Machine-learning estimates, not calculations

Task: estimate the surrogate HSE06 result for Se occupying one O site and substitutional Sr on the Zr site side by side in monoclinic ZrO2 (space group P21/c).
Answer: E_B (neutral) 2.26 eV

Task: estimate the estimated HSE06 result for a single Zn atom replacing Si in the first coordination shell of the N interstitial in silicon.
Answer: binding energy (positive if they attract) (Zn_Si(0) + N_i(+1) → Zn_Si–N_i(+1)) 1.51 eV

Task: estimate the surrogate HSE06 result for an O_i interstitial beside the P vacancy in zinc-blende InP.
Answer: reaction energy gain for v_P(+1) + O_i(0) → v_P–O_i(+1) 1.2 eV

Q: What does surrogate HSE06 give for the Sn_C substitutional defect directly beside Ag occupying one C site in diamond?
A: The energy gain upon Ag_C(+1) + Sn_C(0) → Ag_C–Sn_C(+1) is 3.51 eV.

Task: estimate the estimated HSE06 result for the Sn-on-Si substitution next to Ti substituting for Si in orthorhombic Si2N2O.
Answer: binding energy associated with Sn_Si(0) + Ti_Si(0) → Sn_Si–Ti_Si(0) 0.11 eV

Task: estimate the estimated HSE06 result for a nearest-neighbor pair of an iron atom occupying a germanium site and a cadmium atom occupying a germanium site in Ge-I.
Answer: binding energy associated with Cd_Ge(-2) + Fe_Ge(0) + h⁺ → Cd_Ge–Fe_Ge(-1) 0.39 eV

Task: estimate the ML-HSE06 result for a complex of C replacing a B atom and P substituting for N in bulk hexagonal BN.
Answer: charge-conserving binding energy for C_B(0) + P_N(0) → C_B–P_N(0) 1.23 eV

Task: estimate the ML-predicted HSE06 result for Lu on Hf's site next to interstitial Fe in monoclinic HfO2.
Answer: defect-pair binding energy for Lu_Hf(-1) + Fe_i(-2) → Lu_Hf–Fe_i(-3) -0.14 eV

Task: estimate the ML-predicted HSE06 result for Sr substituting for Al beside Be in place of one Al atom in zinc-blende AlAs.
Answer: binding energy (positive if they attract) (Fermi level at the conduction band's bottom) -0.1 eV

Task: estimate the surrogate HSE06 result for the I_O-Se_O pair in bixbyite In2O3.
Answer: complex binding energy for total charge +7 -1.81 eV

Q: What does ML-HSE06 give for a nearest-neighbor pair of tellurium at an oxygen site and silver substituting for silicon in quartz (SiO2) (space group P3221)?
A: The neutral binding energy is 5.38 eV.

Q: What does ML-HSE06 give for Cu on Ga's site next to interstitial O in zinc-blende GaAs (space group F-43m)?
A: The binding energy of the pair in charge state -2 is 0.03 eV.